Estimates only: a machine-learned model predicted what each named method would give, and no value below is a calculation or measurement. Some random noise has been added.

[estimated HSE06] The neutral binding energy (referenced to the two isolated neutral defects, positive if pairing is favoured) for substitutional F as a nearest neighbour of interstitial Ni in Ge is 1.69 eV.
The value we adopt for the estimated HSE06 binding energy of the added interstitial of interstitial Mo added to a single S2V defect in silicon (remark: all defects neutral) is 2.4 eV.
The estimated HSE06 data give the association energy (energy released on pairing, with all species neutral) for an extra Co atom between lattice sites trapped at the Ge vacancy in Ge (Fd-3m) as 3.4 eV.
Method: estimated HSE06; property: incremental interstitial binding energy; structure: one Pd atom in an interstitial position attached to a vacant site bordered by three Si in substitutional positions in Ge (Fd-3m) (remark: all defects neutral); value: 3.7 eV.
The predicted complex binding energy (sum of the two neutral formation energies minus that of the neutral pair) for a complex of Pd occupying one Si site and Pt at a site normally held by Ge at nearest-neighbour separation in SiGe (F-43m), using estimated HSE06, is 0.3 eV.
Here the neutral complex binding energy for the first-neighbour pair formed by substitutional Nb on the Ge site and substitutional W on the Si site in SiGe, ordered as zinc blende (the real alloy is random) is given by estimated HSE06 as 2.2 eV.
The estimated HSE06 number for the interstitial trapping energy (energy before capture minus energy after, neutral charge states throughout) of Si (Fd-3m) containing interstitial Fe attached to a cluster of one Ge substituted next to a vacancy is 3.7 eV.
Using estimated HSE06, we find that the sequential binding energy (energy with which the preformed neutral cluster holds one further neutral interstitial) for the complex formed when the Cr_i defect joins a dopant-vacancy complex of composition PV in Ge is 3.7 eV.
System: the Be2V cluster in silicon; functional: estimated HSE06; total association energy (energy released when the vacancy and all dopants come together, all species neutral): 2.96 eV.
